compound  symmetry  method  result
RbHg4Ga5S12  P1, No. 1  ML-DFT-r2SCAN  shear modulus 17 GPa
C20H20Cl2O8P  P-1, No. 2  ML-r2SCAN+rVV10  average electron effective mass 9 m₀
ScRhAs2  Pnma  ML-DFT-r2SCAN  ħω_p 2.4 eV
Ta6Ti9Nb3N17  I4/mmm  ML-DFT-r2SCAN  formation energy -1.5 eV/atom